In place of calculations or measurements, all entries below give a machine-learned model's estimate of what the named method would yield. Some random noise has been added.

Here the binding energy (drop in energy from two distant neutral defects to one neutral pair) for one Co atom in place of a host Si atom immediately neighbouring the Cr-on-Ge substitution in SiGe is given by ML-HSE06 as about 1.3 eV.
Within ML-HSE06, the binding energy (separated minus paired, all defects neutral) for interstitial Nb in the first coordination shell of a single B atom replacing Si in SiGe, ordered as zinc blende (the real alloy is random) comes to 1.56 eV.
ML-HSE06 pair binding energy (energy of the isolated neutral defects minus that of the neutral pair) for SiGe, ordered as zinc blende (the real alloy is random) with a single Sb atom replacing Ge sitting right next to Se substituting for Ge: about 0.55 eV.
The ML-HSE06 functional places the defect-pair binding energy for the nearest-neighbour pair of substitutional Sn and interstitial Na in germanium (remark: all defects neutral) at 0.5 eV.
